Ge₂HMgSm₂ (P4/mbm) | ML-DFT-PBEsol | density 6.99 g cm⁻³
K2TlVB6 (P-1) | ML-r2SCAN+U+rVV10 | DOS effective mass m*$_{DOS}$ (holes) 3.37 m₀
Sc3VGa2 (P-3m1) | ML-DFT-r2SCAN | 12 component of the elastic stiffness tensor in Voigt notation 54 GPa
orthorhombic Au$_3$Sn$_{12}$Ni$_9$Sr$_2$Ba$_4$ (Cmm2) | ML-DFT-r2SCAN | absorption cross section per unit volume of a small sphere in water from 700 to 1350 nm 6.71 μm²/μm³
tetragonal SnInS$_2$ (I4/mcm) | ML-r2SCAN+rVV10 | ε$_2$^inter(3 eV) 6.83
cubic AlTaFe$_2$ (Fm$\bar{3}$m), at 300 K | ML-DFT-r2SCAN | C$_v$-weighted anharmonic phonon linewidth as % of frequency 0.29
monoclinic CsPO$_2$Sb$_2$H$_4$ (P2$_1$) | ML-DFT-r2SCAN | magnitude of d$_h$ 4.61 pC/N
tetragonal HfFeMnN$_3$ (I4/mmm) | ML-DFT-r2SCAN | atomic volume 10.6 A^3/atom